{"compound": "Rb2Te", "space_group": "Fm-3m", "system": "Te vacancy, in the growth that favours it most", "method": "ML-r2SCAN+rVV10 with HSE06 band edges", "remark": "further charges may be stable", "defect formation energy at mid-gap [eV]": -0.06}
{"compound": "BaSc2Te4", "space_group": "Pnma", "system": "F on Te's site, in the growth that favours it most", "method": "ML-r2SCAN+rVV10 with HSE06 band edges", "remark": "further charges may be stable", "defect formation energy at mid-gap [eV]": 0.98}
{"compound": "GaNiV", "space_group": "F-43m, no. 216", "system": "gallium vacancy (Vac_Ga), in the growth that favours it most", "method": "ML-r2SCAN with HSE06 band edges", "remark": "further charges may be stable", "defect formation energy at mid-gap [eV]": 3.32}
{"compound": "AgInSe3Zn", "space_group": "Cm, no. 8", "system": "interstitial hydrogen atom (H_i)", "method": "an ML model of the study of a defect (r2SCAN+rVV10, against HSE06's band edges)", "remark": "further charges may be stable", "formation energy of the defect with the Fermi level at mid-gap, under growth conditions that favour it [eV]": 1.35}